Formula & Symmetry & Case & Method & Remark & Result \\
\hline
YRh on an AlN (10$\bar{1}$0) substrate & - & - & ML-r2SCAN with HSE06 band edges & this method failed a lab check & n-type Schottky barrier height 2.6 eV \\
Ta$_2$Nb$_5$Al intermetallic & P$\bar{6}$m2 & - & ML-r2SCAN & without LO-TO splitting & highest optical phonon frequency at Γ 278 cm⁻¹ \\
CaSc$_2$O$_4$ (001) with a SrSiO$_3$ (10$\bar{1}$) overlayer & - & - & ML-r2SCAN+rVV10 & this method failed a lab check & interfacial work of separation 1.1 J/m2 \\
NbNiSe3 & P21/m & - & ML-HSE06 & - & estimated band gap E$_g$ 0.0 eV \\
Zr$_2$PtAl intermetallic & P$\bar{3}$1m & (0001) face & ML-r2SCAN & - & work function φ 3.4 eV \\
TaSe$_2$/single-layer SnS$_2$ & - & - & ML-r2SCAN+rVV10 with HSE06 band edges & this method failed a lab check & n-type Schottky barrier height 0.7 eV \\
Zn$_{0.5625}$Cd$_{0.25}$Mg$_{0.1875}$Te/In$_{0.125}$Ga$_{0.875}$As$_{0.75}$Sb$_{0.25}$, coherently strained to (001)-oriented InP & - & - & ML-HSE06 + SOC & this method failed a lab check & conduction-band edge of the second layer above that of the first layer -1.0 eV \\
Al$_{0.25}$Ga$_{0.75}$As$_{0.6875}$P$_{0.3125}$/Si$_{0.90625}$Ge$_{0.0625}$Sn$_{0.03125}$, coherently strained to (110)-oriented Ge & - & - & ML-HSE06 + SOC & this method failed a lab check & conduction-band edge of the second layer above that of the first layer -0.6 eV \\
manganese ruthenium fluoride (MnRuF$_6$) & R$\bar{3}$ & - & ML-r2SCAN+U and HSE06 & - & static ε$_r$ 6.0 \\
hafnium tantalum oxide (Hf$_4$Ta$_2$O$_{13}$) & C2/m & - & ML-HSE06 & - & estimated band gap E$_g$ 4.8 eV \\
rubidium silver niobium sulfide (Rb$_2$AgNbS$_4$) & Fddd & (101) face, from the bulk band edges & ML-HSE06 & - & E$_{vac}$ − E$_{VBM}$ 5.0 eV \\
Ba$_4$As$_2$O (001) with a ScNi$_2$ (100) overlayer & - & - & ML-r2SCAN+rVV10 & this method failed a lab check & interfacial work of separation 1.4 J/m2 \\
K$_2$Mg$_3$SiP$_4$ & Ibam & K vacancy hopping, ion charge: 1, path: the easiest & ML-r2SCAN+rVV10 on a learned potential's paths & - & diffusion energy barrier 0.6 eV \\
Cd3Si3Ni6Te9SeS2 & C2/c & - & ML-r2SCANh & - & high-frequency dielectric constant ε$_∞$ 11 \\
calcium tantalum oxide (CaTa$_2$O$_4$) & Pbcm & Ca vacancy hopping, ion charge: 2, path: the easiest & ML-HSE06 on a learned potential's paths & - & diffusion energy barrier 0.7 eV \\
CaBi2 on GaN(0001) & - & - & ML-r2SCAN with HSE06 band edges & this method failed a lab check & n-type Schottky barrier height 0.8 eV \\